Surrogate-model predictions

Interstitial Co next to interstitial N in diamond cubic Si (Fd-3m) was studied in surrogate HSE06 (remark: shallow levels aren't counted), where its ε(1+/0) − Ev equals 0.19 eV.
An interstitial vanadium atom next to hafnium-site lutetium in baddeleyite-type HfO2 was studied in estimated HSE06 (remark: shallow levels aren't counted), where its ε(1+/0) − Ev equals 3.52 eV.